These calculated values have been blurred a little, so none is exact

approximate HSE06 predicts that a pair made of substitutional beryllium on the silicon site and substitutional magnesium on the silicon site in 4H-SiC has a (-2/-1) level's depth below the conduction band minimum of 2.53 eV.